Estimated by a model fitted to DFT

Calculations on PdTe(10-10) (P63/mmc) covered by Cu(110) (Fm-3m) with ML-predicted r2SCAN+rVV10 yield an interface separation energy of 1.8 J m-2.

Calculations on GaPO4(0001) (P3121) covered by YCu5(10-10) (P6/mmm) with ML-predicted r2SCAN+rVV10 (remark: this method failed a lab check: work of separation) yield an interface separation energy of 3 J m-2.

With ML-predicted r2SCAN+rVV10, we obtain for As2Te3(001) (C2/m) covered by ScSe(100) (Fm-3m) (remark: this method failed a lab check: work of separation) an interface separation energy of 0.7 J m-2.

With ML-predicted r2SCAN+rVV10, we obtain for Hf5Ge3(0001) (P63/mcm) covered by HoRh(111) (Pm-3m) an interface separation energy of 4.4 J m-2.

With ML-predicted r2SCAN+rVV10, we obtain for I41md NbAs(103) on Fm-3m RbCl(100) (remark: this method failed a lab check: work of separation) an interface separation energy of 0.4 J m-2.

Calculations on the Ir(001)–B-terminated aluminium diboride-structured NbB2(0001) interface with ML-predicted r2SCAN+rVV10 (remark: this method has passed no lab check, and failed one on pairs that react) yield a work of interfacial separation per unit area of 5.2 J m-2.

With ML-predicted r2SCAN+rVV10, we obtain for Pnnm InS(100) on F-43m NdPdBi(110) an interface separation energy of 0.9 J m-2.

With ML-predicted r2SCAN+rVV10, we obtain for NaBr(100) (Fm-3m) covered by MoN(10-10) (P63mc) (remark: this method failed a lab check: work of separation) an interface separation energy of 0.7 J m-2.

With ML-predicted r2SCAN+rVV10, we obtain for Pt(001) on Y-ended YB2(11−21) (aluminium diboride structure) (remark: this method has passed no lab check, and failed one on pairs that react) a work of interfacial separation per unit area of 4.2 J m-2.

Calculations on Ta5B6(010) (Cmmm) covered by V3S(110) (I-42m) with ML-predicted r2SCAN+rVV10 yield an interface separation energy of 4.8 J m-2.

With ML-predicted r2SCAN+rVV10, we obtain for Sc3InN(111) (Pm-3m) covered by NbP(101) (I41md) an interface separation energy of 3.4 J m-2.

Calculations on P4132 Nb3Al2C(110) on P4/mcc NbTe4(100) with ML-predicted r2SCAN+rVV10 yield an interface separation energy of 1.7 J m-2.

Calculations on BAs(111)B (F-43m) covered by SrNb2O6(101) (P21/c) with ML-predicted r2SCAN+rVV10 yield an interface separation energy of 0.9 J m-2.

With ML-predicted r2SCAN+rVV10, we obtain for Ag3AsSe3(11-20) (R3c) covered by MgH2(110) (P42/mnm) an interface separation energy of 0.6 J m-2.

Calculations on HfO2(100) (P42/nmc) covered by CrO2(110) (P42/mnm) with ML-predicted r2SCAN+rVV10 (remark: this method failed a lab check: work of separation) yield an interface separation energy of 1.5 J m-2.

With ML-predicted r2SCAN+rVV10, we obtain for Fm-3m Ag(111) on Pnma MoGe2(101) an interface separation energy of 2 J m-2.

With ML-predicted r2SCAN+rVV10, we obtain for BN(110) (F-43m) covered by BaTe(100) (Fm-3m) an interface separation energy of 0.5 J m-2.

Calculations on Tc(10-11) (P63/mmc) covered by Nb5Si3(100) (I4/mcm) with ML-predicted r2SCAN+rVV10 yield an interface separation energy of 4.8 J m-2.

With ML-predicted r2SCAN+rVV10, we obtain for KCuO2(010) (Cmcm) covered by NbGa3(101) (I4/mmm) (remark: this method failed a lab check: work of separation) an interface separation energy of 0.4 J m-2.

With ML-predicted r2SCAN+rVV10, we obtain for the Au(001)–calcium hexaboride-structured LaB6(111) interface (remark: this method has passed no lab check, and failed one on pairs that react) a work of interfacial separation per unit area of 1.8 J m-2.

Calculations on Pd20Te7(11-20) (R-3) covered by Ta2Ni(211) (I4/mcm) with ML-predicted r2SCAN+rVV10 yield an interface separation energy of 4.3 J m-2.

Calculations on RuSb2(010) (Pnnm) covered by Pd4Se(100) (P-421c) with ML-predicted r2SCAN+rVV10 (remark: this method failed a lab check: work of separation) yield an interface separation energy of 2.7 J m-2.

Calculations on Ag(111) (Fm-3m) covered by Bi2Ir2O7(111) (Fd-3m) with ML-predicted r2SCAN+rVV10 yield an interface separation energy of 1.4 J m-2.

With ML-predicted r2SCAN+rVV10, we obtain for GaO2H(100) (Pnma) covered by Te(10-10) (P3121) an interface separation energy of 0.3 J m-2.

With ML-predicted r2SCAN+rVV10, we obtain for WB(001) (I41/amd) covered by La2BiO2(103) (I4/mmm) an interface separation energy of 1.6 J m-2.

With ML-predicted r2SCAN+rVV10, we obtain for Im-3m Li(100) on Fm-3m MgS(100) (remark: this method failed a lab check: work of separation) an interface separation energy of 0.6 J m-2.

With ML-predicted r2SCAN+rVV10, we obtain for LaFeO3(110) (Pnma) covered by TaTe2(20-1) (C2/m) (remark: this method failed a lab check: work of separation) an interface separation energy of 0.6 J m-2.

Calculations on VFeSb(100) (F-43m) covered by AlN(11-20) (P63mc) with ML-predicted r2SCAN+rVV10 yield an interface separation energy of 1.5 J m-2.

With ML-predicted r2SCAN+rVV10, we obtain for Ni2Si(100) (Pnma) covered by PtAl(110) (P213) an interface separation energy of 3.6 J m-2.

Calculations on Ce(001) on Pt-ended PtCoO2(0001) (delafossite structure) with ML-predicted r2SCAN+rVV10 (remark: this method has passed no lab check, and failed one on pairs that react) yield a work of interfacial separation per unit area of 5.7 J m-2.

Calculations on F-43m GaAs(111)B on Pmn21 Cu2HgSiSe4(010) with ML-predicted r2SCAN+rVV10 yield an interface separation energy of 0.5 J m-2.

Calculations on Mg2Sn(111) (Fm-3m) covered by Sr3Sn2O7(100) (Cmcm) with ML-predicted r2SCAN+rVV10 yield an interface separation energy of 1.2 J m-2.